# Output of a DFT surrogate for possibly hypothetical materials

ML-r2SCAN with hybrid band edges predicts that the 1L WSe2/amorphous Al0.7Si0.3O1.2N0.3 interface (remark: a learned potential made the glass; this method failed a lab check) has an Ec(Al0.7Si0.3O1.2N0.3) - Ec(WSe2) of 1.40 eV.